Output of a DFT surrogate for materials that may not exist (not simulated directly).

| Formula | Space group | Method | Result |
|---|---|---|---|
| Mn$_8$Se$_7$S$_8$O | #119 | ML-DFT (r2SCAN) | states at the Fermi level 0.226 per eV per atom |
| SrCeO$_2$At | #115 | ML-r2SCAN+U shifted to the HSE06 gap | onset of direct absorption at 1 per μm 3.15 eV |